| Compound | Symmetry | System | Method | Total energy change on exchanging the positions of two nearby atoms [eV] |
|---|---|---|---|---|
| BaCuP₂O₇ | P2₁/c | interchange of one Cu atom and one Ba atom, charge: 0 | ML-DFT (r2SCAN) | 3.08 |